Compound & Symmetry & System & Functional & Remark & Result \\
\hline
LiLaP₄O₁₂ & R3̄ & - & ML-HSE06 & - & predicted Eg 7.58 eV \\
La₂TeSiC₄ & P1 & - & ML-r2SCAN, quasi-harmonic to first order & - & average linear CTE at 300 K (r2SCAN) 8.0 ×10⁻⁶ K⁻¹ \\
ZnBeSe₂ & Pna2₁ & beryllium self-interstitial (Beᵢ), at the chemical potential limit most favorable to the defect & ML-r2SCAN with HSE06 band edges & further charges may be stable & midgap formation energy 3.09 eV \\
single-layer h-BN contacted by PtTe₂ & - & - & ML-r2SCAN+rVV10 with HSE06 band edges & this method failed a lab check & n-type Schottky barrier 3.18 eV \\
CaAl2WS7 & Cc & - & ML-r2SCAN+rVV10 & - & predicted Eg 1.27 eV \\
Ta₅Sb₄/6H-SiC(0001̄) interface & - & - & ML-r²SCAN & - & interface energy 1.87 J m⁻² \\
Sb(0001)/Pt₂Si(101) (ThH2 structure) & - & - & ML-r2SCAN+rVV10 & this method failed a lab check & separation work 1.25 J m⁻² \\
Zr₆Al₂SbSe₁₈ & Cmm2 & - & ML-r²SCAN & - & rigidity modulus 13.8 GPa \\
LaCuAs₂ & P4/nmm & (101) surface plane & ML-r2SCAN+rVV10 & - & E_surf 1.13 J m⁻² \\
42.4ZrO₂·30.4HfO₂·18.5SiO₂·8.7Al₂O₃ glass & - & - & ML-r²SCAN & a learned potential made the glass & ε(0) 15.6 \\
As₂P₄H₃N₃F₁₂ & P2₁/c & - & ML-r²SCAN & without LO-TO splitting & ω_max(Γ) 3102 cm-1 \\
LuScN₂ & P2 & (100) surface plane, from the bulk band edges & ML-r²SCAN & - & ionization potential 3.52 eV \\